Estimates for ideal, clean interfaces

Formula & Functional & Separation work [J m⁻²] \\
\hline
rhombohedral LaCuO$_3$(10-14) deposited on rhombohedral Bi(01-12) & ML-predicted r²SCAN+rVV10 & 1.17 \\